Estimates, from a fitted model

# ML-estimated compression modulus [GPa]
Y0.8Sm1.2C3: 120
Ni0.8Co0.2: 189
SrNi3Ir: 127
F: 4.01
Bi0.13Fe1.87Se3: 41.9
tetragonal Gd0.3Y0.7B2C2 (#127): 122
K6CoPt2Se6S2: 26.2
Cs4Nb8SiP4O34: 77
CsEu(FeP)4: 58
RbSi3: 32.2
Fe3P0.26Se0.74: 116
Ca0.83Sr0.17: 16.4
Y4Si3S12: 54
RbI3: 6.3
TiOs2: 303
P-3m1 Sn(OH)2: 13.4
Au0.36Pd0.64Te2: 59
Hf0.4Zr0.6C: 228
C2/m Hf2Pt: 164
GePd3: 176
TaSe: 84
Cu1.8S0.97Se0.03: 84
Mn4Pr3Ge4: 79
TiFeCo0.075Ru0.175Sb: 131